% NaRbSO₄: ML-estimated compression modulus = 31.8 GPa
Correction: the ML-estimated bulk modulus of FeAlRuTc is 240 GPa.
RT ML-estimated bulk modulus B of YK₃P₂O₈: 38.6 GPa
% Bi₂Tl₄O₉: ML-estimated polycrystalline bulk modulus = 63 GPa
BiMo is described by an ML-estimated bulk modulus of 139 GPa.